Machine-learning estimates, not calculations

1. La(111) on MoB(112) (α-MoB structure): surrogate r2SCAN+rVV10 (remark: this method has passed no lab check, and failed one on pairs that react) separation work 3.1 J m-2
2. LiGa(111) (Fd-3m) covered by cobalt disilicide (111) (Fm-3m): surrogate r2SCAN+rVV10 ideal work of separation (W_sep) 1.7 J m-2
3. trinickel silicide (111) (Pm-3m) covered by silver(100) (Fm-3m): surrogate r2SCAN+rVV10 ideal work of separation (W_sep) 2.7 J m-2
4. tantalum hemicarbide (01−11) (anti-CdI2 structure) covered by titanium(0001): surrogate r2SCAN+rVV10 (remark: this method has passed no lab check, and failed one on pairs that react) separation work 4.4 J m-2
5. RbLuSe2(10-14) (R-3m) covered by SrMg2Bi2(0001) (P-3m1): surrogate r2SCAN+rVV10 ideal work of separation (W_sep) 0.7 J m-2
6. Fm-3m Pd(111) on Fd-3m LuRh2(110): surrogate r2SCAN+rVV10 ideal work of separation (W_sep) 4.1 J m-2
7. ceria(110) (Fm-3m) covered by Ti5Se4(100) (I4/m): surrogate r2SCAN+rVV10 (remark: this method failed a lab check: work of separation) ideal work of separation (W_sep) 1.3 J m-2
8. YIr2(110) (Fd-3m) covered by chromium dioxide (101) (P42/mnm): surrogate r2SCAN+rVV10 ideal work of separation (W_sep) 3.2 J m-2
9. sodium chloride (100) (Fm-3m) covered by barium titanate (11-20) (R3m): surrogate r2SCAN+rVV10 ideal work of separation (W_sep) 0.5 J m-2
10. hafnium oxide (001) (P42/nmc) covered by Ti2GaN(0001) (P63/mmc): surrogate r2SCAN+rVV10 (remark: this method failed a lab check: work of separation) ideal work of separation (W_sep) 3.2 J m-2
11. beryllium oxide (11−20) (wurtzite structure) covered by lanthanum(111): surrogate r2SCAN+rVV10 (remark: this method failed a lab check: a work of adhesion's change between two substrates) separation work 1 J m-2
12. iridium oxide (110) (rutile structure) covered by lead(001): surrogate r2SCAN+rVV10 (remark: this method has passed no lab check, and failed one on pairs that react) separation work 1.8 J m-2
13. aluminum nitride (10−10) (wurtzite structure) covered by palladium(001): surrogate r2SCAN+rVV10 (remark: this method failed its lab check) separation work 2.8 J m-2
14. ZrPtGe(101) (Pnma) covered by CuAl(10-1) (C2/m): surrogate r2SCAN+rVV10 ideal work of separation (W_sep) 3.2 J m-2
15. WSi-terminated pentatungsten trisilicide (110) (W5Si3 structure) covered by calcium(001): surrogate r2SCAN+rVV10 (remark: this method has passed no lab check, and failed one on pairs that react) separation work 2.5 J m-2
16. Pm-3m Ca3SnO(110) on Amm2 BaTiO3(010): surrogate r2SCAN+rVV10 ideal work of separation (W_sep) 1 J m-2
17. niobium digermanide (0001) (P6222) covered by palladium(111) (Fm-3m): surrogate r2SCAN+rVV10 ideal work of separation (W_sep) 4.1 J m-2
18. aluminum nitride (10-10) (P63mc) covered by SrMg(100) (Pm-3m): surrogate r2SCAN+rVV10 (remark: this method failed a lab check: work of separation) ideal work of separation (W_sep) 1.6 J m-2
19. potassium tetrachloroplatinate (001) (P4/mmm) covered by bismuth silicon oxide (100) (I23): surrogate r2SCAN+rVV10 ideal work of separation (W_sep) 0.6 J m-2
20. dicobalt boride (101) (I4/mcm) covered by lanthanum(100) (Fm-3m): surrogate r2SCAN+rVV10 ideal work of separation (W_sep) 3.6 J m-2
21. P-6m2 NbN(10-10) on P6/mmm YbSi2(11-20): surrogate r2SCAN+rVV10 ideal work of separation (W_sep) 1.9 J m-2
22. Cmcm ScGe(010) on P-62m Pd2Si(10-10): surrogate r2SCAN+rVV10 ideal work of separation (W_sep) 2.5 J m-2
23. strontium zirconate (001) (Pnma) covered by zirconium tritelluride (001) (P21/m): surrogate r2SCAN+rVV10 (remark: this method failed a lab check: work of separation) ideal work of separation (W_sep) 0.5 J m-2
24. pentatitanium trisilicide (10-11) (P63/mcm) covered by titanium(0001) (P63/mmc): surrogate r2SCAN+rVV10 ideal work of separation (W_sep) 4.1 J m-2
25. strontium(0001) (P63/mmc) covered by Y3Ge5(010) (Fdd2): surrogate r2SCAN+rVV10 ideal work of separation (W_sep) 1.5 J m-2
26. cadmium sulfide (11-20) (P63mc) covered by scandium(III) telluride (001) (Fddd): surrogate r2SCAN+rVV10 ideal work of separation (W_sep) 0.4 J m-2
27. cadmium(10-11) (P63/mmc) covered by rhodium monotelluride (10-10) (P63/mmc): surrogate r2SCAN+rVV10 ideal work of separation (W_sep) 1.2 J m-2
28. tetrapalladium sulfide (110) (P-421c) covered by Nb5Te4(110) (I4/m): surrogate r2SCAN+rVV10 ideal work of separation (W_sep) 2.2 J m-2
29. Pm-3m MgPd(110) on Pm-3m HoHg(111): surrogate r2SCAN+rVV10 ideal work of separation (W_sep) 2.2 J m-2
30. AuZn(110) (Pm-3m) covered by Ta2AlC(0001) (P63/mmc): surrogate r2SCAN+rVV10 ideal work of separation (W_sep) 4 J m-2
31. NbRu(101) (P4/mmm) covered by V3S(110) (I-42m): surrogate r2SCAN+rVV10 ideal work of separation (W_sep) 3.9 J m-2
32. YNiSb(100) (F-43m) covered by ThGe(100) (Fm-3m): surrogate r2SCAN+rVV10 (remark: this method failed a lab check: work of separation) ideal work of separation (W_sep) 2.6 J m-2